Task: estimate the ML-HSE06 on a learned potential's paths result for V_O migration in CsPO3 (cesium metaphosphate) (P212121, No. 19) (ion charge: -2, path: the easiest).
Answer: diffusion barrier 0.43 eV